Surrogate-model predictions (not simulated directly).

Task: estimate the ML-r²SCAN result for rhombohedral Sc2Co9Ni8AgPt2 (space group R3m, #160).
Answer: formation energy -0.14 eV atom⁻¹

Task: estimate the ML-r2SCAN with HSE06 band edges result for substitutional F on the O site in triclinic Hg2P2O7·2H2O (space group P-1, #2) (remark: further charges may be stable).
Answer: (+/0) donor level above the valence band 3.04 eV